Machine-learning estimates, not calculations

surrogate hybrid DFT (HSE06) gives Ag on Hf's site next to W on Hf's site in monoclinic HfO2 (P21/c) (remark: shallow levels aren't counted) a (+2/+1) CTL above the VBM of 0.46 eV.

ML-hybrid DFT (HSE06) gives the (Mg_Si + Zn_Si) complex in 4H-SiC (P63mc, hexagonal) (remark: shallow levels aren't counted) a (−1/−2) CTL above the VBM of 1.07 eV.

surrogate hybrid DFT (HSE06) predicts that interstitial Lu (Lu_i) diffusion in zinc-blende BAs (q = +3) has a migration barrier of 2.37 eV.

estimated hybrid DFT (HSE06) gives the (N_O + Nb_Al) complex in rhombohedral LaAlO3 a binding energy of the complex for N_O^{-1} + Nb_Al^{+2} ⇌ (N_O-Nb_Al)^{+1} (energy released on pairing) of 0.94 eV.